Estimates, from a fitted model

Columns: ML-estimated fundamental gap [eV]; ML-estimated thermal conductivity [W/mK]; ML-estimated Debye θ [kelvin]
CdIn0.5Cr1.5Se4: 1.13 2.00 218
orthorhombic TlCu2Br3 (Cmcm): 2.95 0.376 128
KW0.6Mo2.4Se3: 0.71 3.48 189
TmBiSe3: 0.60 0.81 188
CsK1.9Rb0.1Sb: 1.13 0.54 150
Ta2In5As3O20: 4.04 5.1 407
Sm0.4Ho0.6WBrO4: 3.34 1.89 257
NaErZnSe3: 2.49 1.37 214
CsNdHgS3: 3.04 0.70 178
tetragonal CuSiRhS4 (I-4): 1.26 2.49 348
Rb1.95Cs0.05NaYbCl6: 3.85 1.07 196
Mg0.32Mn0.68GeN2: 2.69 8.5 557
P4/nmm NdAgSO: 2.51 1.78 284
CdS0.9Se0.1: 2.27 5.5 212
SrAg2GeTe4: 0.83 0.52 150
BaZr0.65Fe0.35O3: 2.33 3.07 472
In4SePtO7: 2.00 3.80 336
CdTe0.2P0.8Se3: 2.09 0.77 177
CsPb2Cl2.19Br2.81: 3.98 0.324 122
Ga1.7Cu0.3S2.8: 2.56 3.35 320
Rb2Mo3S3O16: 3.00 1.76 271
Rb3Ag8S6: 1.29 0.400 175
KScCdSe3: 2.07 1.20 201
TlSmTe2: 0.91 0.92 155
Rb3Nd0.9Bi0.1Cl6: 5.00 0.67 159
NaY(S2O5)2: 4.59 1.66 301
Cu3VS3.84Se0.16: 1.35 3.89 304
K0.8Fe1.36Co0.24Se2: 0.62 1.62 188
Tb3Mg0.5S7Ge0.04Si0.96: 2.68 1.05 310
Sb0.5As1.5Se3: 1.47 0.82 182
Li6CoSi3Ag15O18: 1.94 1.13 262
KInO2: 3.81 5.9 415